Surrogate-model predictions

formula & functional & remark & ideal work of separation [J/m2] \\
\hline
Fd-3m SrPd2(111) on P-31m Li2ZrF6(10-11) & estimated r²SCAN+rVV10 & this method failed a lab check: work of separation & 0.5 \\
CrB-type TaB(010)/cubic AlP(110) & estimated r²SCAN+rVV10 & this method failed a lab check: work of separation & 3.19 \\